Machine-learning estimates for real and hypothetical materials

Compound	Symmetry	System	Functional	Result
intermetallic TiFe24Ir7(20-1) slab	Cm, monoclinic	-	ML-r²SCAN	adsorption energy of OH by r2SCAN -1.4 eV
La4ThN4 (lanthanum thorium nitride)	R-3m, rhombohedral	(11-23) slab	ML-RPBE	adsorption energy of NH by RPBE -1.2 eV
Fe6ON5(131) slab	C2/m, monoclinic	-	ML-r²SCAN	adsorption energy of F by r2SCAN -0.5 eV
CaAl2Se4 (calcium aluminum selenide)	P-3m1, trigonal	(01-13) slab	an ML model of the study of adsorption in HSE06 (starting from r2SCAN+rVV10's structures)	adsorption energy of O by HSE06 1.1 eV
Sc4Se3O(120) slab	Cmmm, orthorhombic	-	ML-r²SCAN	adsorption energy of C by r2SCAN 2.4 eV
intermetallic V3Zn7(115) slab	P-4m2, tetragonal	-	an ML model of the study of adsorption in HSE06 (starting from r2SCAN's structures)	adsorption energy of N by HSE06 -1.7 eV
MgPt2Sb (magnesium platinum antimonide)	Fm-3m, cubic	(110) slab	an ML model of the study of adsorption in HSE06+D4 (starting from r2SCAN's structures)	adsorption energy of H by HSE06+D4 -0.4 eV
Ga4SeAs3	P-43m	(110) surface	ML-RPBE	adsorption energy of H by RPBE 0.0 eV
intermetallic Li2HgPb(100) slab	F-43m, cubic	-	ML-RPBE	adsorption energy of N by RPBE 1.0 eV
MoWTe2Se2(0001) slab	P3m1, trigonal	-	ML-RPBE	adsorption energy of H by RPBE 0.8 eV
Hg4Y10Te21Se2(103) slab	I4mm, tetragonal	-	an ML model of the study of adsorption in HSE06 (starting from r2SCAN+rVV10's structures)	adsorption energy of O by HSE06 -0.1 eV
Mn4InAl4Ge	Amm2	(013) surface	an ML model of the study of adsorption in HSE06 (starting from r2SCAN's structures)	adsorption energy of H by HSE06 -0.5 eV
intermetallic BaNiZn(001) slab	Pnma, orthorhombic	-	ML-r²SCAN	adsorption energy of H by r2SCAN -0.5 eV
Ni2MnY	Fm-3m	(110) surface	ML-RPBE	adsorption energy of N by RPBE -1.2 eV
intermetallic Ca2Pt3Cu(0001) slab	R-3m, rhombohedral	-	ML-r²SCAN	adsorption energy of S by r2SCAN -2.6 eV
AgAuZn2	Fm-3m	(110) surface	ML-RPBE	adsorption energy of H by RPBE 0.3 eV
Sc3C2 (scandium carbide)	I4/mmm, tetragonal	(112) slab	an ML model of the study of adsorption in HSE06 (starting from r2SCAN's structures)	adsorption energy of O by HSE06 -3.4 eV
Re9Ni7P6	P-1	(100) surface	ML-r²SCAN	adsorption energy of CO by r2SCAN -2.0 eV
AlGe2 (aluminum germanide)	P6_222, hexagonal	(11-22) slab	an ML model of the study of adsorption in HSE06 (starting from r2SCAN's structures)	adsorption energy of CO by HSE06 -0.6 eV
Ba3Ni6Sb2P4	Immm	(011) surface	ML-RPBE	adsorption energy of C by RPBE 3.1 eV
NaSbN2(011) slab	Pna2_1, orthorhombic	-	an ML model of the study of adsorption in HSE06 (starting from r2SCAN's structures)	adsorption energy of H by HSE06 -1.7 eV
intermetallic CoIn6Al(112) slab	P4/mmm, tetragonal	-	ML-RPBE	adsorption energy of N by RPBE 0.2 eV
Bi3ReO8	I213	(110) surface	an ML model of the study of adsorption in HSE06 (starting from r2SCAN's structures)	adsorption energy of F by HSE06 1.5 eV
intermetallic Cd3Pt2GaPd2(010) slab	Cmcm, orthorhombic	-	ML-RPBE	adsorption energy of H by RPBE -0.1 eV